Approximate values from a learned model for materials that may not exist

compound & space group & case & theory & result \\
\hline
(11$\bar{2}$0)-oriented AgCrSi surface & #156 & - & ML-RPBE & adsorption energy of C by RPBE 2.65 eV \\
(001)-oriented Ga$_{5}$Pd$_{2}$Mg$_{4}$ surface & #10 & - & ML-RPBE & adsorption energy of OH by RPBE -0.89 eV \\
(112)-oriented ordered In$_{0.5}$Al$_{0.5}$P surface & #115 & - & ML-RPBE & adsorption energy of H by RPBE 0.46 eV \\
(001)-oriented V$_{6}$Si$_{3}$Ni$_{2}$ surface & #51 & - & an ML model of the study of adsorption in HSE06+D4 (starting from r²SCAN's structures) & adsorption energy of CO by HSE06+D4 -2.65 eV \\
YNi2Al & R-3m & (01-12) surface & an ML model of the study of adsorption in HSE06+D4 (starting from r²SCAN+rVV10's structures) & adsorption energy of O by HSE06+D4 -2.31 eV \\
TaCrP4 & Cm & (10-3) surface & ML-RPBE & adsorption energy of H by RPBE -0.28 eV \\
tungsten monoxide (WO) & #189 & (10$\bar{1}$1) face & ML-RPBE & adsorption energy of H by RPBE -0.68 eV \\
(20$\bar{1}$)-oriented Zn$_{9}$Ni$_{3}$La surface & #12 & - & an ML model of the study of adsorption in HSE06+D4 (starting from r²SCAN's structures) & adsorption energy of S by HSE06+D4 -2.32 eV \\
(01$\bar{1}$2)-oriented Rh$_{6}$PdIr$_{6}$Hf surface & #148 & - & ML-RPBE & adsorption energy of O by RPBE 0.08 eV \\
(100)-oriented Cu$_{3}$W surface & #1 & - & ML-RPBE & adsorption energy of H by RPBE -0.47 eV \\
Mn3ZnAu2S7 & P3m1 & (11-20) surface & an ML model of the study of adsorption in HSE06+D4 (starting from r²SCAN's structures) & adsorption energy of O by HSE06+D4 1.33 eV \\
(20$\bar{2}$1)-oriented Sc$_{6}$Ba$_{2}$Te$_{9}$ surface & #189 & - & ML-r2SCAN meta-GGA & adsorption energy of HCOO by r2SCAN -3.64 eV \\
(10$\bar{1}$0)-oriented CuY$_{3}$GeSe$_{7}$ surface & #173 & - & ML-RPBE & adsorption energy of S by RPBE 0.03 eV \\
(013)-oriented Ni$_{5}$LaGe$_{2}$ surface & #71 & - & ML-r2SCAN meta-GGA & adsorption energy of S by r2SCAN -2.49 eV \\
(103)-oriented Fe$_{2}$Ag$_{5}$Sc surface & #71 & - & ML-RPBE & adsorption energy of CO by RPBE -1.07 eV \\
Sr3Pt7In2 & R-3m & (01-18) surface & ML-BEEF-vdW, on RPBE's structures & adsorption energy of H by BEEF-vdW -0.66 eV \\
(001)-oriented Sn$_{3}$GaPd$_{2}$ surface & #54 & - & ML-r2SCAN meta-GGA & adsorption energy of S by r2SCAN -0.43 eV \\
(11$\bar{2}$0)-oriented MnSr$_{7}$Ba$_{24}$O$_{32}$ surface & #160 & - & an ML model of the study of adsorption in HSE06 (starting from r²SCAN's structures) & adsorption energy of H by HSE06 -0.37 eV \\
(101)-oriented Sn$_{2}$Rh surface & #51 & - & ML-r2SCAN meta-GGA & adsorption energy of OOH by r2SCAN 3.38 eV \\
(110)-oriented Co$_{5}$TaY$_{2}$B$_{2}$ surface & #127 & - & ML-r2SCAN meta-GGA & adsorption energy of CO by r2SCAN -2.82 eV \\
(10$\bar{1}$2)-oriented Zn$_{2}$RuRe$_{2}$P$_{3}$ surface & #194 & - & ML-r2SCAN meta-GGA & adsorption energy of S by r2SCAN -1.74 eV \\
CdGeSbAs & Cc & (010) surface & ML-r2SCAN meta-GGA & adsorption energy of H by r2SCAN 0.09 eV \\
(110)-oriented Al$_{3}$SnPt$_{2}$Pd$_{2}$ surface & #123 & - & ML-RPBE & adsorption energy of N by RPBE 0.59 eV \\
(0001)-oriented ZnZr$_{2}$C surface & #166 & - & an ML model of the study of adsorption in HSE06+D4 (starting from r²SCAN's structures) & adsorption energy of N by HSE06+D4 -2.96 eV \\